Estimated by a model fitted to DFT

| Formula | Symmetry | System | Functional | Result |
|---|---|---|---|---|
| monoclinic ZrO2 | - | nearest-neighbor Ti(Zr)–Ti(Zr) pair | ML-HSE06 | binding energy (positive if they attract) (Ti_Zr(+1) + Ti_Zr(+1) → Ti_Zr–Ti_Zr(+2)) 0.03 eV |
| hexagonal BN | - | nearest-neighbor C(B)–Ge(B) pair | surrogate HSE06 | binding energy (positive if they attract) (C_B(-1) + Ge_B(-1) → C_B–Ge_B(-2)) 0.45 eV |
| monoclinic HfO2 | P21/c | C on O's site next to Li on Hf's site | ML-HSE06 | binding energy (positive if they attract) (C_O(0) + Li_Hf(-3) → C_O–Li_Hf(-3)) 0.65 eV |
| α-quartz GeO2 | P3121, No. 152 | nearest-neighbor Va(Ge)–Fe(i) pair | ML-predicted HSE06 | binding energy (positive if they attract) (v_Ge(0) + Fe_i(+1) → v_Ge–Fe_i(+1)) 3.57 eV |
| wurtzite BeO | P63mc | As on O's site next to interstitial Na | ML-estimated HSE06 | binding energy (positive if they attract) (As_O(-1) + Na_i(-1) → As_O–Na_i(-2)) 0.46 eV |
| bixbyite In2O3 | Ia-3, No. 206 | nearest-neighbor Ga(In)–P(O) pair | ML-HSE06 | binding energy (positive if they attract) (Fermi level at the host's own trapped hole's level) 0.98 eV |
| diamond-cubic Ge | Fd-3m, No. 227 | nearest-neighbor Cr(Ge)–In(Ge) pair | surrogate HSE06 | binding energy (positive if they attract) (Fermi level at the conduction band's bottom) 0.08 eV |
| rutile SnO2 | P42/mnm, No. 136 | nearest-neighbor P(O)–Zr(Sn) pair | ML-predicted HSE06 | binding energy (positive if they attract) (Fermi level at the valence band's top) 0.33 eV |
| α-Al2O3 | R-3c | Na on Al's site next to Ti on Al's site | surrogate HSE06 | binding energy (positive if they attract) (Na_Al(-1) + Ti_Al(+1) → Na_Al–Ti_Al(0)) 0.91 eV |
| wurtzite GaN | P63mc, No. 186 | nearest-neighbor Lu(Ga)–H(i) pair | ML-HSE06 | binding energy (positive if they attract) (Fermi level at the conduction band's bottom) 0.58 eV |
| hafnon (HfSiO4) | - | nearest-neighbor Zn(Hf)–Va(O) pair | surrogate HSE06 | binding energy (positive if they attract) (Zn_Hf(-2) + v_O(-2) → Zn_Hf–v_O(-4)) -0.7 eV |
| cubic Sc2O3 | - | nearest-neighbor C(O)–K(Sc) pair | ML-estimated HSE06 | binding energy (positive if they attract) (C_O(0) + K_Sc(-2) → C_O–K_Sc(-2)) 0.72 eV |
| Si-I | - | nearest-neighbor Cu(i)–Mn(i) pair | ML-predicted HSE06 | binding energy (positive if they attract) (between neutral defects) 0.87 eV |
| HfZrO4 | Pc | Ti on Zr's site next to W on Hf's site, an ordered alloy | estimated HSE06 | binding energy (positive if they attract) (Ti_Zr(+1) + W_Hf(+2) → Ti_Zr–W_Hf(+3)) 0.07 eV |
| CuAu-type In0.5Ga0.5As | - | nearest-neighbor Va(Ga)–Va(Ga) pair, long-range-ordered alloy | ML-HSE06 | binding energy (positive if they attract) (v_Ga(-1) + v_Ga(-1) + h⁺ → v_Ga–v_Ga(-1)) 0.79 eV |
| alpha-CaF2 | - | nearest-neighbor Ga(F)–Si(F) pair | surrogate HSE06 | binding energy (positive if they attract) (Ga_F(+2) + Si_F(+3) → Ga_F–Si_F(+5)) 1.87 eV |
| rutile TiO2 | P42/mnm | F on O's site next to Si on Ti's site | surrogate HSE06 | binding energy (positive if they attract) (F_O(+1) + Si_Ti(+1) → F_O–Si_Ti(+2)) 0.01 eV |
| low quartz (SiO2) | - | nearest-neighbor As(Si)–Be(i) pair | ML-estimated HSE06 | binding energy (positive if they attract) (Fermi level at mid-gap) 3.23 eV |
| cubic Y2O3 | Ia-3, No. 206 | nearest-neighbor H(i)–N(i) pair | ML-HSE06 | binding energy (positive if they attract) (H_i(+1) + N_i(+3) → H_i–N_i(+4)) -0.64 eV |
| 2H-MoS2 | P63/mmc | As on S's site next to interstitial Be | ML-predicted HSE06 | binding energy (positive if they attract) (between neutral defects) 1.6 eV |
| zinc-blende GaAs | - | nearest-neighbor Mo(Ga)–Va(As) pair | ML-estimated HSE06 | binding energy (positive if they attract) (Mo_Ga(0) + v_As(+1) → Mo_Ga–v_As(+1)) 1.13 eV |
| monoclinic InGaZnO4 | P2/m, No. 10 | nearest-neighbor Mg(In)–P(In) pair, long-range-ordered alloy | ML-HSE06 | binding energy (positive if they attract) (Mg_In(0) + P_In(+2) → Mg_In–P_In(+2)) 0.4 eV |
| zinc-blende InP | F-43m, No. 216 | nearest-neighbor Li(In)–O(P) pair | estimated HSE06 | binding energy (positive if they attract) (Li_In(-2) + O_P(+1) → Li_In–O_P(-1)) 1.41 eV |
| wurtzite AlN | - | nearest-neighbor Zr(Al)–Cl(i) pair | estimated HSE06 | binding energy (positive if they attract) (Zr_Al(0) + Cl_i(-1) → Zr_Al–Cl_i(-1)) 1.06 eV |